Task: estimate the ML-DFT (r2SCAN) result for YMg2Rh2 (space group R3m).
Answer: imaginary part of the interband dielectric function at 3 eV 10